ML-HSE06 + spin-orbit coupling gives the InAlAs (In fraction 0.5625)/AlSb interface, (001) orientation, at the in-plane lattice constant of GaSb (remark: this method failed a lab check) a valence band discontinuity ΔEv (positive if higher in In0.5625Al0.4375As) of -0.31 eV. ML-HSE06 + spin-orbit coupling gives the SiGe (Ge fraction 0.9375)/ZnMgSe (Zn fraction 0.875) interface, (001) orientation, at the in-plane lattice constant of Si (remark: this method failed a lab check) a valence band discontinuity ΔEv (positive if higher in Si0.0625Ge0.9375) of 1.59 eV. ML-HSE06 + spin-orbit coupling gives the Hg0.375Cd0.125Mg0.5S/Al0.25Ga0.75As0.4375P0.5625 interface, (001) orientation, at the in-plane lattice constant of AlAs0.25Sb0.75 (remark: this method failed a lab check) a valence band discontinuity ΔEv (positive if higher in Hg0.375Cd0.125Mg0.5S) of -1.21 eV. ML-HSE06 + spin-orbit coupling gives the SiSn (Sn fraction 0.03125)/SiGe (Ge fraction 0.71875) interface, (001) orientation, at the in-plane lattice constant of Si0.34375Ge0.65625 (remark: this method failed a lab check) a valence band discontinuity ΔEv (positive if higher in Si0.96875Sn0.03125) of -0.37 eV. ML-HSE06 + spin-orbit coupling predicts that the InGaAs (In fraction 0.4375)/Al0.125Ga0.875As0.5P0.5 interface, (110) orientation, at the in-plane lattice constant of Ge (remark: this method failed a lab check) has a valence band discontinuity ΔEv (positive if higher in In0.4375Ga0.5625As) of 0.46 eV. ML-HSE06 + spin-orbit coupling gives the GaAsSb (Sb fraction 0.3125)/In0.375Al0.25Ga0.375As interface, (001) orientation, at the in-plane lattice constant of GaAs (remark: this method failed a lab check) a valence band discontinuity ΔEv (positive if higher in GaAs0.6875Sb0.3125) of 0.47 eV. ML-HSE06 + spin-orbit coupling gives the GaAsSb (Sb fraction 0.75)/ZnSe interface, (001) orientation, at the in-plane lattice constant of GaAs0.875P0.125 (remark: this method failed a lab check) a valence band discontinuity ΔEv (positive if higher in GaAs0.25Sb0.75) of 1.84 eV. ML-HSE06 + spin-orbit coupling predicts that the InAs/CdMgSe (Cd fraction 0.8125) interface, (001) orientation, at the in-plane lattice constant of InP (remark: this method failed a lab check) has a valence band discontinuity ΔEv (positive if higher in InAs) of 1.02 eV. ML-HSE06 + spin-orbit coupling gives In0.5Ga0.5P/In0.125Ga0.875As0.625P0.375 on AlAs0.875P0.125(001) (remark: this method failed a lab check) a valence band discontinuity ΔEv (positive if higher in In0.5Ga0.5P) of -0.33 eV. ML-HSE06 + spin-orbit coupling predicts that the In0.625Al0.375As0.5625Sb0.4375/InAlAs (In fraction 0.5) interface, (110) orientation, at the in-plane lattice constant of GaSb (remark: this method failed a lab check) has a valence band discontinuity ΔEv (positive if higher in In0.625Al0.375As0.5625Sb0.4375) of 0.31 eV. ML-HSE06 + spin-orbit coupling predicts that the InGaP (In fraction 0.1875)/InAlAs (In fraction 0.3125) interface, (001) orientation, at the in-plane lattice constant of In0.625Ga0.375P (remark: this method failed a lab check) has a valence band discontinuity ΔEv (positive if higher in In0.1875Ga0.8125P) of -0.01 eV. ML-HSE06 + spin-orbit coupling gives Si0.09375Ge0.90625/Si on Zn0.6875Cd0.3125S(110) (remark: this method failed a lab check) a valence band discontinuity ΔEv (positive if higher in Si0.09375Ge0.90625) of 0.78 eV.